ML-r²SCAN with HSE06 band edges predicts that ZrBi on BP(110) (remark: this method failed a lab check) has an n-type barrier height of 1.20 eV.
ML-r²SCAN with HSE06 band edges predicts that a RuZn₃ contact to CdZnTe₂ (001) (remark: this method failed a lab check) has an n-type barrier height of 0.58 eV.
ML-r²SCAN with HSE06 band edges predicts that a NiZn contact to diamond (001) (remark: this method failed a lab check) has an n-type barrier height of 4.52 eV.
ML-r²SCAN with HSE06 band edges predicts that Rh2Sn on AlGaSb2(110) (remark: this method failed a lab check) has an n-type barrier height of 0.47 eV.
ML-r²SCAN with HSE06 band edges gives a HfH₂ contact to SiGe (110) (remark: this method failed a lab check) an n-type barrier height of 0.58 eV.
ML-r²SCAN with HSE06 band edges predicts that YSb on β-Ga2O3(100) (remark: this method failed a lab check) has an n-type barrier height of 0.26 eV.
ML-r²SCAN with HSE06 band edges predicts that a RuGa contact to AlGaN₂ (0001) (remark: this method failed a lab check) has an n-type barrier height of 1.77 eV.
ML-r²SCAN with HSE06 band edges predicts that Nb3Te on Ge(001) (remark: this method failed a lab check) has an n-type barrier height of 0.57 eV.